Estimated by a model fitted to DFT

We ran estimated HSE on the Fe_i-Cl_i complex in corundum (aluminum(III) oxide) (remark: shallow levels aren't counted) and found that its transition level ε(+/0) measured from the VBM is 4.29 eV.
When the Mg_Cd-Ag_Cd complex in sphalerite-type cadmium(II) telluride is calculated with ML-HSE, the binding energy Eb (positive = bound) for n-type limit, EF = Ec is 0.03 eV.
When the Si_Ti-Re_Ti complex in rutile titanium(IV) oxide (P4_2/mnm) is calculated with surrogate HSE, the binding energy Eb (positive = bound) for Re_Ti (q = -1) + Si_Ti (q = 0) → (Re_Ti-Si_Ti) (q = -1) is 0.03 eV.
When Ge on Hf's site next to a vacancy of O in HfZrO4 (Pc) (an ordered alloy) is calculated with ML-estimated HSE (remark: shallow levels aren't counted), the transition level ε(-/2-) measured from the VBM is 4.46 eV.
When the Ti_Hf-Ta_Hf complex in hafnium(IV) oxide (HfO2) (Pca2_1) is calculated with estimated HSE, the binding energy Eb (positive = bound) for Ta_Hf (q = +1) + Ti_Hf (q = -1) → (Ta_Hf-Ti_Hf) (q = 0) is 0.32 eV.
We ran ML-predicted HSE on Ti on Si's site next to interstitial Cu in ZrSiO4 (I41/amd) (remark: shallow levels aren't counted) and found that its transition level ε(0/-) measured from the VBM is 5.53 eV.
We ran ML-HSE on the In_Zn-F_Se complex in zinc-blende ZnSe (F-43m) and found that its binding energy Eb (positive = bound) for F_Se (q = -1) + In_Zn (q = +1) → (F_Se-In_Zn) (q = 0) is 1.17 eV.
When the Sn_Si-Fe_Si complex in hafnon (hafnium(IV) silicate) is calculated with estimated HSE (remark: shallow levels aren't counted), the transition level ε(2-/3-) measured from the VBM is 6.75 eV.
We ran surrogate HSE on the Ta_La-Sr_Al complex in rhombohedral perovskite lanthanum aluminium oxide (remark: shallow levels aren't counted) and found that its transition level ε(3+/2+) measured from the VBM is 0.42 eV.
When the Li_i-Hf_Ge complex in α-quartz germanium(IV) oxide (P3_121) is calculated with surrogate HSE (remark: shallow levels aren't counted), the transition level ε(+/-) measured down from the CBM is 0.66 eV.
When the Be_i-Se_Si complex in 3C-carborundum (F-43m) is calculated with estimated HSE, the binding energy Eb (positive = bound) for Se_Si (q = +1) + Be_i (q = 0) → (Se_Si-Be_i) (q = +1) is 0.78 eV.
We ran estimated HSE on the Li_Al-Fe_Al complex in wurtzite aluminium nitride and found that its binding energy Eb (positive = bound) for n-type limit, EF = Ec is -1.01 eV.
When Ca on In's site next to Zr on In's site in bixbyite In2O3 (Ia-3) is calculated with surrogate HSE (remark: shallow levels aren't counted), the transition level ε(+/0) measured down from the CBM is 2.28 eV.
When lanthanum diffusing interstitially in tetragonal zirconium(IV) oxide (P4_2/nmc) (triply positive) is calculated with estimated r²SCAN, the migration barrier is 2.27 eV.
When the Si_N-As_N complex in beta-trisilicon tetranitride is calculated with estimated HSE, the binding energy Eb (positive = bound) for As_N (q = 0) + Si_N (q = +1) → (As_N-Si_N) (q = +1) is 0.97 eV.
We ran ML-HSE on the Ti_W-Ga_W complex in 2H-tungsten(IV) selenide (remark: shallow levels aren't counted) and found that its transition level ε(0/-) measured from the VBM is 0.34 eV.
We ran estimated HSE on the Cu_i-V_O complex in rock-salt magnesium monoxide and found that its binding energy Eb (positive = bound) for V_O (q = 0) + Cu_i (q = -1) → (V_O-Cu_i) (q = -1) is 1.43 eV.
We ran estimated HSE on Ge on Ga's site next to Ni on Ga's site in wurtzite GaN (P63mc) and found that its binding energy Eb (positive = bound) for neutral pair from neutral constituents is 2.7 eV.
When the Si_Zn-Lu_Zn complex in indium gallium zinc oxide (InGaZnO4) (P2/m) (ordered arrangement of the alloy atoms) is calculated with surrogate HSE, the binding energy Eb (positive = bound) for Lu_Zn (q = +1) + Si_Zn (q = +2) + 2 e⁻ → (Lu_Zn-Si_Zn) (q = +1) is -0.41 eV.
We ran ML-predicted HSE on the V_La-Ba_La complex in A-lanthanum sesquioxide (remark: shallow levels aren't counted) and found that its transition level ε(2-/4-) measured from the VBM is 1.81 eV.
We ran surrogate HSE on the Ni_i-Pt_Si complex in diamond cubic elemental silicon and found that its binding energy Eb (positive = bound) for Pt_Si (q = +1) + Ni_i (q = 0) → (Pt_Si-Ni_i) (q = +1) is 0.39 eV.
We ran surrogate HSE on F on O's site next to P on O's site in rutile SnO2 (P42/mnm) and found that its binding energy Eb (positive = bound) for F_O (q = +1) + P_O (q = +1) → (F_O-P_O) (q = +2) is -0.01 eV.
When As migration by the vacancy mechanism in Y3Al5O12 (Ia-3d) (garnet, on O's site, paired with a vacancy of O, charge +1) is calculated with surrogate r²SCAN, the migration barrier is 2.19 eV.
We ran ML-HSE on titanium diffusing interstitially in wurtzite zinc monoxide (P6_3mc) (net charge +4) and found that its migration barrier is 1.5 eV.
We ran surrogate r²SCAN on chromium diffusing interstitially in wurtzite beryllium monoxide (P6_3mc) (singly positive) and found that its migration barrier is 1.25 eV.
When the In_Ga-Al_Ga complex in zinc-blende gallium monoarsenide (F-43m) is calculated with estimated HSE, the binding energy Eb (positive = bound) for n-type limit, EF = Ec is -0.01 eV.
When the Si_Ga-Ag_Ga complex in zinc-blende gallium monophosphide (F-43m) is calculated with estimated HSE, the binding energy Eb (positive = bound) for Ag_Ga (q = -1) + Si_Ga (q = +1) → (Ag_Ga-Si_Ga) (q = 0) is 0.5 eV.
We ran estimated HSE on Zr migration by the interstitial mechanism in YOF (R-3m) (rhombohedral, charge +1) and found that its migration barrier is 1.76 eV.
We ran surrogate HSE on a vacancy of S next to interstitial Be in 2H-MoS2 (P63/mmc) (remark: shallow levels aren't counted) and found that its transition level ε(+/0) measured from the VBM is 0.4 eV.
When the Re_C-As_C complex in diamond (carbon) is calculated with surrogate HSE, the binding energy Eb (positive = bound) for neutral pair from neutral constituents is 2.77 eV.
When As on O's site next to I on O's site in Cu2O (Pn-3m) is calculated with ML-estimated HSE (remark: shallow levels aren't counted), the transition level ε(0/2-) measured from the VBM is 1.74 eV.
When the Na_i-V_O complex in α-quartz silicon(IV) oxide is calculated with ML-HSE, the binding energy Eb (positive = bound) for n-type limit, EF = Ec is 0.93 eV.